Task: estimate the ML-r2SCAN result for amorphous Al51La36Pd13 oxide (remark: a learned potential made the glass).
Answer: static dielectric constant 15.5

Task: estimate the ML-r2SCAN result for non-crystalline Si28.8Hf7.8P2.3O25.7N35.5 (remark: a learned potential made the glass).
Answer: static dielectric constant 9.2

Q: What does ML-r2SCAN give for non-crystalline Si21Mg8.7Ti6.5O63.8 (remark: a learned potential made the glass)?
A: The static dielectric constant is 7.28.

Q: What does ML-r2SCAN give for amorphous Si55B45 oxide (remark: a learned potential made the glass)?
A: The static dielectric constant is 3.64.